A fitted model's guesses.

Ta3Sb in contact with AlGaAs2(001) by ML-r2SCAN with HSE06 band edges (remark: this method failed a lab check) => Schottky barrier Φ_n 0.94 eV
LaPd3 on Si(111), with segregated N by ML-r2SCAN with HSE06 band edges (remark: this method failed a lab check) => Schottky barrier Φ_n 0.62 eV
HfZn2 in contact with ZnS(001) by ML-r2SCAN with HSE06 band edges (remark: this method failed a lab check) => Schottky barrier Φ_n 1.16 eV
Rh2P on GaAs(001) by ML-r2SCAN with HSE06 band edges (remark: this method failed a lab check) => Schottky barrier Φ_n 0.65 eV
Fe5Si3 in contact with c-BN(110) by ML-r2SCAN with HSE06 band edges (remark: this method failed a lab check) => Schottky barrier Φ_n 2.91 eV
TaNi2 in contact with Si(111), with Ba segregation by ML-r2SCAN with HSE06 band edges (remark: this method failed a lab check) => Schottky barrier Φ_n 0.41 eV
TiB2 in contact with 4H-SiC(0001) by ML-r2SCAN with HSE06 band edges (remark: this method failed a lab check) => Schottky barrier Φ_n 0.88 eV
RhSb in contact with AlGaN2(10-10) by ML-r2SCAN with HSE06 band edges (remark: this method failed a lab check) => Schottky barrier Φ_n 2.13 eV